Surrogate-model predictions for materials that may not exist (not simulated directly):

Compound	Space group	Functional	Onset of direct absorption at 1 per μm [eV]
Co2CaSb2O8	Cmc21	ML-r²SCAN+U shifted to the HSE06 gap	3.31